Estimates for ideal, clean interfaces

## Cmcm CaSO4(010) on Pnma Sr3GeO(010)
estimated r2SCAN+rVV10 results
work per unit area to separate the interface into two free surfaces: 1.1 J m⁻²

## tetragonal MnPd(001) on top of tetragonal Ba2Nb5O9(001)
estimated r2SCAN+rVV10 results
work per unit area to separate the interface into two free surfaces: 2.5 J m⁻²